| crystal | symmetry | method | resistivity times mean free path along worst axis [×10⁻¹⁶ Ω m²] |
|---|---|---|---|
| Ca3Pd2Ag4 | C2/m | ML-DFT (r2SCAN) | 21.3 |
| tetragonal TiTaC | I4₁md, #109 | ML-DFT (r2SCAN) | 18.8 |
| NdZr4AlNi4C3 | P1 | ML-DFT (r2SCAN) | 48.5 |
| orthorhombic Ge₃Se | Immm, #71 | ML-DFT (r2SCAN) | 108 |